Estimates, from a fitted model

# ML-estimated fundamental gap [electron volts]; ML-estimated thermal conductivity [W/(m K)]; ML-estimated fusion temperature [K]
cesium indium titanium oxide (CsInTi2O6): 3.48 2.2 1630
YTl4AgTe2S2: 0.88 0.38 1012
thulium boride (TmB66): 0.88 61 2285
strontium neodymium niobium oxide (Sr2NdNbO6): 3.88 1.8 2518
NaP5S8: 2.65 1.6 629
P0.9As0.1: 0.39 9 861
Al0.72In0.28As0.75Sb0.25: 1.61 6.0 1356
aluminum indium phosphide (Al0.07In0.93P): 1.53 16 1265